Formula  Functional  Remark  Result
BaTi0.5Ge0.5O3/BiGaO3 on NdGaO3(001)  an ML model of a dielectric-dependent hybrid + spin-orbit coupling  this method failed a lab check  VBO (BaTi0.5Ge0.5O3 relative to BiGaO3) -1.00 eV
CaZrO3/BiAl0.5Y0.5O3 on Ca0.5Pb0.5HfO3(001)  an ML model of a dielectric-dependent hybrid + spin-orbit coupling  this method failed a lab check  VBO (CaZrO3 relative to BiAl0.5Y0.5O3) -1.00 eV
KNbO3/La0.5Bi0.5Al0.25Sc0.75O3 heterojunction, pseudomorphic on PbTiO3(001)  an ML model of a dielectric-dependent hybrid + spin-orbit coupling  this method failed a lab check  VBO (KNbO3 relative to La0.5Bi0.5Al0.25Sc0.75O3) -0.89 eV
PbTi0.75Zr0.25O3/Y0.5Bi0.5Al0.25Sc0.75O3 heterojunction, pseudomorphic on BiAl0.75Lu0.25O3(001)  an ML model of a dielectric-dependent hybrid + spin-orbit coupling  this method failed a lab check  VBO (PbZr0.25Ti0.75O3 relative to Y0.5Bi0.5Al0.25Sc0.75O3) 0.05 eV
YScO3/KNb0.25Ta0.75O3 heterojunction, pseudomorphic on La0.5Bi0.5Al0.5Sc0.5O3(001)  an ML model of a dielectric-dependent hybrid + spin-orbit coupling  this method failed a lab check  VBO (YScO3 relative to KTa0.75Nb0.25O3) 0.07 eV
NaNbO3/LaGa0.75In0.25O3 on LaScO3(001)  an ML model of a dielectric-dependent hybrid + spin-orbit coupling  this method failed a lab check  VBO (NaNbO3 relative to LaGa0.75In0.25O3) 0.26 eV
LaScO3/BaTiO3 heterojunction, pseudomorphic on SrZr0.75Ge0.25O3(001)  an ML model of a dielectric-dependent hybrid + spin-orbit coupling  this method failed a lab check  VBO (LaScO3 relative to BaTiO3) -0.35 eV
SrSn0.75Ti0.25O3/Ba0.5Ca0.5ZrO3 on LaLuO3(001)  an ML model of a dielectric-dependent hybrid + spin-orbit coupling  this method failed a lab check  VBO (SrSn0.75Ti0.25O3 relative to Ba0.5Ca0.5ZrO3) 0.15 eV
PbHfO3/BiInO3 heterojunction, pseudomorphic on SrHfO3(001)  an ML model of a dielectric-dependent hybrid + spin-orbit coupling  this method failed a lab check  VBO (PbHfO3 relative to BiInO3) 0.04 eV
CaSnO3/YInO3 heterojunction, pseudomorphic on La0.5Y0.5Al0.5Sc0.5O3(001)  an ML model of a dielectric-dependent hybrid + spin-orbit coupling  this method failed a lab check  VBO (CaSnO3 relative to YInO3) -1.07 eV
SrTiO3/Ca0.5Ba0.5SnO3 heterojunction, pseudomorphic on Ba0.5Pb0.5Zr0.5Ti0.5O3(001)  an ML model of a dielectric-dependent hybrid + spin-orbit coupling  this method failed a lab check  VBO (SrTiO3 relative to Ba0.5Ca0.5SnO3) 1.07 eV
β-In0.25Ga1.75O3/β-In0.5Ga1.5O3 on β-Al0.5Ga1.5O3(001)  an ML model of a dielectric-dependent hybrid + spin-orbit coupling  this method failed a lab check  VBO (β-In0.25Ga1.75O3 relative to β-In0.5Ga1.5O3) -0.13 eV